1L PbI2 supported on TiTe2 by ML-r²SCAN+rVV10 → work per unit area to rigidly separate the interface 0.20 J/m2
Ti3GeCu2 in P63/mmc, neutral Cu vacancy, Cu-rich by ML-DFT (r2SCAN) → defect formation energy 1.11 eV